Surrogate-model predictions for real and hypothetical materials

compound & functional & remark & work of separation per unit area [J/m^2] \\
\hline
Cmcm TiSi2(021) on Im-3m Nb(100) & ML-r2SCAN+rVV10 & this method failed a lab check & 4.07 \\
SrS(100) [Fm-3m]/TiB(001) [Pnma] stack & ML-r2SCAN+rVV10 & this method failed a lab check & 1.30 \\
Pnma BiF3(101) on P-3m1 CaI2(0001) & ML-r2SCAN+rVV10 & this method failed a lab check & 0.21 \\
Ta2B(001) [I4/mcm]/V2AlC(0001) [P6_3/mmc] stack & ML-r2SCAN+rVV10 & this method failed a lab check & 6.08 \\
Ir(100) [Fm-3m]/BaSnO3(100) [Pm-3m] stack & ML-r2SCAN+rVV10 & this method failed a lab check & 2.29 \\
PdAs2(110) [Pa-3]/Pt2Te3(0001) [R-3m] stack & ML-r2SCAN+rVV10 & this method failed a lab check & 0.68 \\
Ti5Si4(100) [P4_12_12]/SrO(100) [Fm-3m] stack & ML-r2SCAN+rVV10 & this method failed a lab check & 1.56 \\
Hf(10-11) [P6_3/mmc]/SrTa4O11(10-12) [P6_322] stack & ML-r2SCAN+rVV10 & this method failed a lab check & 2.85 \\
La3TaO7(110) [Cmcm]/IrSb3(110) [Im-3] stack & ML-r2SCAN+rVV10 & this method failed a lab check & 1.08 \\
Si3Ge(112) [P-4m2] [diamond structure (110)]/Al2O3(0001) [R-3c] stack & ML-r2SCAN+rVV10 & this method failed a lab check & 1.06 \\
SrMg2N2(0001) [P-3m1]/MoS2(0001) [R3m] stack & ML-r2SCAN+rVV10 & this method failed a lab check & 0.65 \\
MoO2(101) [P4_2/mnm]/Ge(111) [Fd-3m] stack & ML-r2SCAN+rVV10 & this method failed a lab check & 1.45 \\
Cmcm YGe(001) on I4/m Ga2Te5(101) & ML-r2SCAN+rVV10 & this method failed a lab check & 1.30 \\
HfSiO4(101) [I4_1/amd]/LaZn5(10-10) [P6/mmm] stack & ML-r2SCAN+rVV10 & this method failed a lab check & 1.91 \\
InAs(100) [F-43m]/Si(100) [Fd-3m] stack, lattice match 2 & ML-r2SCAN+rVV10 & this method failed a lab check & 1.91 \\
TaAs(001) [I4_1md]/BaO(100) [Fm-3m] stack & ML-r2SCAN+rVV10 & this method failed a lab check & 1.65 \\
Te(10-10) [P3_121]/PdSe2(001) [Pbca] stack & ML-r2SCAN+rVV10 & this method failed a lab check & 0.32 \\
C2/m Nb2Se(001) on Pm-3m BaZrO3(100) & ML-r2SCAN+rVV10 & this method failed a lab check & 1.01 \\
CaWO4(001) [I4_1/a]/ScAlO3(100) [Pnma] stack & ML-r2SCAN+rVV10 & this method failed a lab check & 1.47 \\
Li2ZrF6(10-10) [P-31m]/SiGe(110) [F-43m] stack & ML-r2SCAN+rVV10 & this method failed a lab check & 0.21 \\
F-43m VFeSb(100) on Fm-3m LiBr(100) & ML-r2SCAN+rVV10 & this method failed a lab check & 0.61 \\
Ag(111) [Fm-3m]/CaSe(100) [Fm-3m] stack, lattice match 2 & ML-r2SCAN+rVV10 & this method failed a lab check & 0.75 \\
MgTe(10-10) [P6_3mc]/YZn(110) [Pm-3m] stack & ML-r2SCAN+rVV10 & this method failed a lab check & 1.20 \\
I4/mmm KrF2(112) on P-3m1 Ge2Sb2Te5(0001) & ML-r2SCAN+rVV10 & this method failed a lab check & 0.54 \\